Machine-learning estimates, not calculations

## trigonal silica (01-11)/rhombohedral aluminum fluoride (11-20) interface
ML-r²SCAN+rVV10 results
work per unit area to separate the interface into two free surfaces: 1.77 J m⁻²

## P6/mmm YB2(10-11) on R-3 La4Ti3O12(0001)
ML-r²SCAN+rVV10 results
remark: this method failed a lab check: work of separation
work per unit area to separate the interface into two free surfaces: 1.77 J m⁻²

## I4/mmm In(001) on Immm LiC(011)
ML-r²SCAN+rVV10 results
remark: this method failed a lab check: work of separation
work per unit area to separate the interface into two free surfaces: 0.46 J m⁻²

## monoclinic Ni<sub>3</sub>Sn<sub>4</sub> (20-1)/monoclinic Ta<sub>2</sub>Se<sub>3</sub> (10-1) interface
ML-r²SCAN+rVV10 results
work per unit area to separate the interface into two free surfaces: 0.69 J m⁻²

## P63/mmc ZrNi3(10-10) on P4/mmm TiAlN2(001) [rock salt (100)]
ML-r²SCAN+rVV10 results
work per unit area to separate the interface into two free surfaces: 3.43 J m⁻²

## CsCl-type TiRe (110)/body-centered cubic potassium (111) interface
ML-r²SCAN+rVV10 results
work per unit area to separate the interface into two free surfaces: 1.18 J m⁻²

## L12 TmIn<sub>3</sub> (110)/tetragonal trinickel phosphide (100) interface
ML-r²SCAN+rVV10 results
work per unit area to separate the interface into two free surfaces: 2.82 J m⁻²

## titanium dioxide (112) [I4<sub>1</sub>/amd]/spinel magnesium scandium sulfide (100) interface
ML-r²SCAN+rVV10 results
work per unit area to separate the interface into two free surfaces: 1.17 J m⁻²

## tetragonal pentatantalum trisilicide (101)/monoclinic molybdenum ditelluride (001) interface
ML-r²SCAN+rVV10 results
work per unit area to separate the interface into two free surfaces: 1.65 J m⁻²

## tetragonal TiGa<sub>3</sub> (001)/anti-ThCr2Si2-type Gd<sub>2</sub>BiO<sub>2</sub> (103) interface
ML-r²SCAN+rVV10 results
work per unit area to separate the interface into two free surfaces: 1.71 J m⁻²

## platinum (111)/orthorhombic perovskite-structured yttrium orthoaluminate (001) interface
ML-r²SCAN+rVV10 results
remark: this method failed a lab check: a work of adhesion's change between two substrates
reversible work per unit area to separate the interface into two free surfaces: 1.47 J m⁻²

## B1 cadmium oxide (100)/orthorhombic Ge<sub>2</sub>ON<sub>2</sub> (110) interface
ML-r²SCAN+rVV10 results
work per unit area to separate the interface into two free surfaces: 1.63 J m⁻²

## cubic iron monosilicide (110)/half-Heusler DyNiSb (110) interface
ML-r²SCAN+rVV10 results
work per unit area to separate the interface into two free surfaces: 3.03 J m⁻²

## gold (111)/scheelite-structured calcium tungstate (112) interface
ML-r²SCAN+rVV10 results
remark: this method failed a lab check: a work of adhesion's change between two substrates
reversible work per unit area to separate the interface into two free surfaces: 0.49 J m⁻²

## rhenium (0001)/Sr-terminated orthorhombic perovskite-structured strontium zirconate (101) interface
ML-r²SCAN+rVV10 results
remark: this method failed a lab check: a work of adhesion's change between two substrates
reversible work per unit area to separate the interface into two free surfaces: 1.05 J m⁻²

## Pd(111) on ZnGa2O4(001) (spinel structure)
ML-r²SCAN+rVV10 results
remark: this method failed a lab check: a work of adhesion's change between two substrates
reversible work per unit area to separate the interface into two free surfaces: 1.4 J m⁻²

## P63/mmc Tl(10-10) on P63/m Ti3Se4(11-20)
ML-r²SCAN+rVV10 results
work per unit area to separate the interface into two free surfaces: 0.44 J m⁻²

## hexagonal close-packed lutetium (10-10)/cubic yttrium monoselenide (100) interface
ML-r²SCAN+rVV10 results
work per unit area to separate the interface into two free surfaces: 1.55 J m⁻²

## chromium (110)/cuprite-structured cuprous oxide (111) interface
ML-r²SCAN+rVV10 results
remark: this method failed a lab check: a work of adhesion's change between two substrates
reversible work per unit area to separate the interface into two free surfaces: 3.01 J m⁻²

## thallium (0001)/rock salt-structured lithium chloride (110) interface
ML-r²SCAN+rVV10 results
remark: this method failed a lab check: a work of adhesion's change between two substrates
reversible work per unit area to separate the interface into two free surfaces: 0.31 J m⁻²

## tetragonal Zr<sub>3</sub>Ge (100)/cubic TbHg (100) interface
ML-r²SCAN+rVV10 results
work per unit area to separate the interface into two free surfaces: 2.87 J m⁻²

## monoclinic bismuth dioxide (100)/hexagonal aluminum nitride (11-20) interface
ML-r²SCAN+rVV10 results
work per unit area to separate the interface into two free surfaces: 1.57 J m⁻²

## cubic tantalum nitride (100)/tetragonal copper cadmium tin sulfide (001) interface
ML-r²SCAN+rVV10 results
remark: this method failed a lab check: work of separation
work per unit area to separate the interface into two free surfaces: 1.09 J m⁻²

## cubic lanthanum (111)/rhombohedral Al<sub>6</sub>Ge<sub>5</sub> (11-20) interface
ML-r²SCAN+rVV10 results
remark: this method failed a lab check: work of separation
work per unit area to separate the interface into two free surfaces: 2.64 J m⁻²